Machine-learning estimates, not calculations

ML-predicted r²SCAN+rVV10 predicts that P4/nmm InBi(001) on Fd-3m YPt2(100) has an ideal work of separation of 1.92 J m⁻².